Surrogate-model predictions

According to surrogate HSE06, the Ga_N-Si_Al pair in wurtzite AlN has a complex binding energy, Ga_N(-2) + Si_Al(+1) → Ga_N–Si_Al(-1) of 2.03 eV.